Machine-learning estimates, not calculations

[ML-predicted HSE06] HfO2 (Pca21), Lu on Hf's site next to interstitial Co: association energy for (Lu_Hf–Co_i) (q = 0) formed from Lu_Hf (q = -1) + Co_i (q = +1) (energy cost of separating the pair) = 0.34 eV
[ML-HSE06] α-quartz SiO2 (P3221), complex formed by a substitutional Lu impurity at the Si site and a substitutional Sc impurity at the Si site: association energy for (Lu_Si–Sc_Si) (q = -1) formed from Lu_Si (q = 0) + Sc_Si (q = -1) (energy cost of separating the pair) = 0.55 eV
[surrogate HSE06] monoclinic Ga2O3, complex formed by a substitutional C impurity at the O site and an interstitial Cu atom: association energy for Fermi level at the host's own trapped hole's level (energy cost of separating the pair) = -2.89 eV
[ML-estimated HSE06] AlN, complex formed by a substitutional Zn impurity at the Al site and a substitutional Zr impurity at the Al site: association energy for (Zn_Al–Zr_Al) (q = -1) formed from Zn_Al (q = -1) + Zr_Al (q = 0) (energy cost of separating the pair) = 0.18 eV